Estimated by a model fitted to DFT

TmTl(100) [Pm-3m] grown on MoC(11-20) [P-6m2]
functional: ML-r²SCAN+rVV10
W_sep: 3.5 J m-2

R-3m RbHoSe2(11-20) on R-3m KYS2(0001)
functional: ML-r²SCAN+rVV10
W_sep: 0.33 J m-2